Estimated by a model fitted to DFT

Crystal & Method & Remark & Work of separation [J/m^2] \\
\hline
cubic CoAl(110)/Pu2C3-type Y$_2$C$_3$(100) interface & surrogate r²SCAN+rVV10 & - & 2.3 \\
Pnnm Zr2Se(100) on I4/mmm MoSi2(001) & surrogate r²SCAN+rVV10 & - & 1.9 \\
L12 VIr$_3$(110)/TaN(10$\bar{1}$0) [P$\bar{6}$2m] interface & surrogate r²SCAN+rVV10 & - & 4.9 \\
Ta$_2$Si(101)/La(111) interface & surrogate r²SCAN+rVV10 & this method has passed no lab check, and failed one on pairs that react & 2.9 \\
I-4 Ti3Ge(110) on Pm-3m PdCu3(100) & surrogate r²SCAN+rVV10 & - & 3.3 \\
α-Ga(100)/cubic HfRu(111) interface & surrogate r²SCAN+rVV10 & - & 4 \\
fcc Th(110)/rhombohedral KLaO$_2$(10$\bar{1}$4) interface & surrogate r²SCAN+rVV10 & this method failed a lab check: work of separation & 1.1 \\
P63/mmc Sr(10-11) on P4/mbm V3B2(100) & surrogate r²SCAN+rVV10 & - & 2 \\
cubic MgAu(110)/hexagonal PtSn(10$\bar{1}$0) interface & surrogate r²SCAN+rVV10 & - & 1.6 \\
Pm-3m TaIr3(100) on Fd-3m LuRh2(100) & surrogate r²SCAN+rVV10 & - & 5.2 \\
Pm-3m Ti3AlN(110) on P-6m2 MoP(10-11) & surrogate r²SCAN+rVV10 & - & 4.9 \\
hexagonal NbSi$_2$(0001)/hexagonal Ru(0001) interface & surrogate r²SCAN+rVV10 & - & 5.4 \\
tetragonal FeNi(001)/kesterite Cu$_2$ZnSnS$_4$(001) interface & surrogate r²SCAN+rVV10 & this method failed a lab check: work of separation & 2.7 \\
tetragonal WB(001)/body-centered tetragonal In(110) interface & surrogate r²SCAN+rVV10 & - & 1.9 \\
fcc Cu(100)/orthorhombic KCuO$_2$(010) interface & surrogate r²SCAN+rVV10 & this method failed a lab check: work of separation & 0.3 \\
CsCl-type LiTl(110)/hexagonal Zr(10$\bar{1}$1) interface & surrogate r²SCAN+rVV10 & - & 2.1 \\
tetragonal Zr$_3$Ge(100)/cubic TbHg(100) interface & surrogate r²SCAN+rVV10 & - & 2.9 \\
rhombohedral Ni$_3$S$_2$(10$\bar{1}$1)/WC-type MoP(10$\bar{1}$1) interface & surrogate r²SCAN+rVV10 & - & 2.3 \\
rhombohedral PdCoO$_2$(01$\bar{1}$2)/orthorhombic NiGe(011) interface & surrogate r²SCAN+rVV10 & - & 1.7 \\
orthorhombic HfSi(210)/body-centered tetragonal In(001) interface & surrogate r²SCAN+rVV10 & - & 1.5 \\
WSi$_2$(110)/Sb(0001) interface & surrogate r²SCAN+rVV10 & this method has passed no lab check, and failed one on pairs that react & 1.5 \\
Ibam Ba2ZnBi2(010) on Fm-3m NaH(100) & surrogate r²SCAN+rVV10 & - & 0.4 \\
bcc Mo(111)/cubic BAs(111)B interface & surrogate r²SCAN+rVV10 & this method failed a lab check: work of separation & 3.6 \\
Cs2ZrCl6(100)/Rb2PtCl6(100) interface & surrogate r²SCAN+rVV10 & - & 0.3 \\